Machine-learning estimates, not calculations

Crystal, Space group, Case, Theory, Result
polar orthorhombic HfO2, -, Fe_Hf-O_i pair, surrogate HSE06, Fermi-level-dependent binding energy at the host's own trapped hole's level 0 eV
GaN, P63mc, "migration of interstitial Lu, wurtzite, charge +3", ML-estimated r2SCAN, energy barrier for diffusion (excluding formation) 1.48 eV
cubic BAs, F-43m, first-neighbour pair formed by one Mn atom in an interstitial position and a vacancy left by a missing As atom, ML-predicted HSE06, binding energy (positive if they attract) (v_As(0) + Mn_i(+1) → v_As–Mn_i(+1)) 2.05 eV
zinc-blende GaAs, -, F_As-Zn_Ga pair, estimated HSE06, charge-neutral pair binding energy 1.52 eV